Surrogate-model predictions

P21/m Ta2Se3(10-1) on P4/nmm BaHBr(001) | estimated r2SCAN+rVV10 (remark: this method failed a lab check: work of separation) | ideal work of separation (W_sep): 0.3 J/m²
I4/mcm Pt3Ge(211) on C2/c CaAl4O7(100) | estimated r2SCAN+rVV10 (remark: this method failed a lab check: work of separation) | ideal work of separation (W_sep): 1.14 J/m²
P4/mbm Hf3Ge2(100) on Pnma CuSbS2(100) | estimated r2SCAN+rVV10 (remark: this method failed a lab check: work of separation) | ideal work of separation (W_sep): 2.92 J/m²
antifluorite Rh2P(110)/tetragonal SrNb4O6(001) junction | estimated r2SCAN+rVV10 | ideal work of separation (W_sep): 1.5 J/m²
cubic LaPd3(100)/hexagonal WN(10-10) junction | estimated r2SCAN+rVV10 | ideal work of separation (W_sep): 2.34 J/m²
ReO3-type ScF3(100)/cubic SrTiO3(100) junction | estimated r2SCAN+rVV10 | ideal work of separation (W_sep): 0.64 J/m²
hexagonal ZnS(0001)A/trigonal CaI2(0001) junction | estimated r2SCAN+rVV10 | ideal work of separation (W_sep): 0.17 J/m²
CsCl-type TiTc(110)/tetragonal TiAl3(112) junction | estimated r2SCAN+rVV10 | ideal work of separation (W_sep): 4.44 J/m²
Pm-3m MgAu(100) on P4/nmm LaOCl(001) | estimated r2SCAN+rVV10 (remark: this method failed a lab check: work of separation) | ideal work of separation (W_sep): 0.39 J/m²
cubic Mo3Ga(110)/cubic ScPt(110) junction | estimated r2SCAN+rVV10 | ideal work of separation (W_sep): 3.35 J/m²
H-phase Ti2AlN(0001)/γ-Ni(110) junction | estimated r2SCAN+rVV10 | ideal work of separation (W_sep): 5.7 J/m²
orthorhombic VB(111)/tetragonal InGaAs2(001) [zincblende (100)] junction | estimated r2SCAN+rVV10 (remark: this method failed a lab check: work of separation) | ideal work of separation (W_sep): 1.84 J/m²